1. (0 0 1) HfCaN2 surface (P4/nmm): ML-r2SCAN+rVV10 surface formation energy 1.15 J/m2
2. NbCrN in contact with indium phosphide (001): ML-r²SCAN interface energy E_int 0.29 J/m2